Learned estimates of DFT results for possibly hypothetical materials:

When the (31-2) surface of Y6RhP2Se3 in C2/m is calculated with ML-r2SCAN+rVV10, the surface energy is 0.91 J/m2.
We ran ML-r2SCAN+rVV10 on a (10-17)-oriented surface of Co3SiGe2 in R3 and found that its surface energy is 1.82 J/m2.
We ran ML-r2SCAN+rVV10 on a (021)-oriented surface of VWAsP in Pmn2_1 and found that its surface energy is 2.07 J/m2.
We ran ML-r2SCAN+rVV10 on the (11-21) surface of VN in P-6m2 and found that its surface energy is 3.75 J/m2.
When a (103)-oriented surface of Cs2CdHfS4 in Fddd is calculated with ML-r2SCAN+rVV10, the surface energy is 0.28 J/m2.
We ran ML-DFT-r2SCAN on a (100)-oriented surface of Zr (zirconium) in Im-3m and found that its surface energy is 1.50 J/m2.
When the (10-14) surface of KZn4As2N in R-3m is calculated with ML-r2SCAN+rVV10, the surface energy is 0.51 J/m2.
When the (105) surface of La2PdAl7 in I41md is calculated with ML-DFT-r2SCAN, the surface energy is 1.22 J/m2.
We ran ML-DFT-r2SCAN on a (133)-oriented surface of RhFe8 in Fmmm and found that its surface energy is 2.48 J/m2.
We ran ML-r2SCAN+rVV10 on a (210)-oriented surface of SrZrBi in F-43m and found that its surface energy is 0.64 J/m2.
We ran ML-r2SCAN+rVV10 on a (102)-oriented surface of Y7Sc14Cd3Se4 in P4/nmm and found that its surface energy is 1.30 J/m2.
When the (111) surface of NaSbS2 in P1 is calculated with ML-r2SCAN+rVV10, the surface energy is 0.34 J/m2.
We ran ML-r2SCAN+D4 on the (112) surface of Lu2V5SnS14 in I4/mmm and found that its surface energy is 0.49 J/m2.
We ran ML-r2SCAN+rVV10 on a (30-31)-oriented surface of Zr5B8Sb2 in P-6m2 and found that its surface energy is 2.05 J/m2.
We ran ML-DFT-r2SCAN on a (201)-oriented surface of RuTa2O7 in Pnma and found that its surface energy is 1.11 J/m2.
When a (10-13)-oriented surface of AgNiSi in P6_3/mmc is calculated with ML-DFT-r2SCAN, the surface energy is 1.04 J/m2.
We ran ML-DFT-r2SCAN on a (001)-oriented surface of Y3Rh2Au in P4/mmm and found that its surface energy is 1.27 J/m2.
We ran ML-DFT-r2SCAN on a (100)-oriented surface of TiMo in Pm-3m and found that its surface energy is 2.31 J/m2.
We ran ML-r2SCAN+rVV10 on the (0001) surface of Ag2In6Te9 in P-31m and found that its surface energy is 0.21 J/m2.
When the (010) surface of C10H18N2O7 in Pc is calculated with ML-r2SCAN+rVV10, the surface energy is 0.25 J/m2.
We ran ML-DFT-r2SCAN on the (110) surface of InAl2AsO6 in Pnnm and found that its surface energy is 0.73 J/m2.
When a (001)-oriented surface of LiKSe in P4/nmm is calculated with ML-r2SCAN+rVV10, the surface energy is 0.26 J/m2.
When a (103)-oriented surface of BaPd2Ge2 in I4/mmm is calculated with ML-DFT-r2SCAN, the surface energy is 0.66 J/m2.
When a (11-20)-oriented surface of Ba2CaTi2O7 in R-3m is calculated with ML-DFT-r2SCAN, the surface energy is 1.03 J/m2.
When the (010) surface of Sc2Ag3Ta in Cmcm is calculated with ML-DFT-r2SCAN, the surface energy is 1.28 J/m2.
We ran ML-DFT-r2SCAN on a (010)-oriented surface of MnTiTe2 in Pc and found that its surface energy is 0.35 J/m2.
When the (10-2) surface of Tc4GeAs6Te in Pm is calculated with ML-DFT-r2SCAN, the surface energy is 1.17 J/m2.
When the (213) surface of Nb5Sn2As in I4/mcm is calculated with ML-DFT-r2SCAN, the surface energy is 1.68 J/m2.
We ran ML-DFT-r2SCAN on the (001) surface of Ag5Te4 in C2/m and found that its surface energy is 0.17 J/m2.
We ran ML-r2SCAN+rVV10 on a (11-22)-oriented surface of LiAgPdBr6 in P-31c and found that its surface energy is 0.30 J/m2.
When the (100) surface of C15H20N2O3 in Cc is calculated with ML-r2SCAN+rVV10, the surface energy is 0.12 J/m2.
We ran ML-r2SCAN+rVV10 on a (101)-oriented surface of CsLaGeS4 in P2_1/m and found that its surface energy is 0.32 J/m2.